Compound, Space group, System, Functional, Remark, Result
Au (001) coating on ZnF2 (100), -, -, ML-r2SCAN+rVV10 with HSE06 band edges, -, electron barrier 1.1 eV
NbS2/1L SnO contact, -, -, ML-r2SCAN+rVV10 with HSE06 band edges, this method failed a lab check, electron barrier 3.2 eV
"Mg–Ti–Zr metallic glass (46 at.% Mg, 39 at.% Ti and 15 at.% Zr)", -, -, ML-r2SCAN, a learned potential made the glass, formation energy 0.2 eV/atom
CsCN3O6, "P21/c, no. 14", -, ML-r2SCAN, -, hole mass 25 m_e
Cu(111) on MoO3(100) (molybdite structure), -, -, ML-r2SCAN+rVV10 with HSE06 band edges, -, electron barrier 0.4 eV
NdYbS3, "Cmcm, no. 63", (114)-oriented surface, ML-r2SCAN, -, work function 5.5 eV
"interface between crystalline Zr3Ir and ZrO2, with 2 interfacial O atoms per nm²", -, -, ML-r2SCAN, a learned potential made the glass, unrelaxed work of separation 4.3 J/m²
dicalcium silicide, "Pnma, no. 62", substitutional P impurity at the Si site, ML-HSE06, further charges may be stable, transition level above valence band (+1/0) 0.7 eV
LaRu2 on SiGe(110), -, -, ML-r2SCAN with HSE06 band edges, this method failed a lab check, electron barrier 0.7 eV
K2BeSiS4, "C2, no. 5", substitutional Al impurity at the Si site, ML-HSE06, further charges may be stable, transition level above valence band (+1/0) 0.6 eV
"KTaO3/LaY0.5Al0.5O3 heterostructure, coherently strained to (001)-oriented NdScO3", -, -, an ML model of a dielectric-dependent hybrid + spin-orbit coupling, this method failed a lab check, hole barrier from the first layer into the second 0.1 eV
C15H12S2O2, "P21, no. 4", -, ML-HSE06, -, predicted band gap 3.4 eV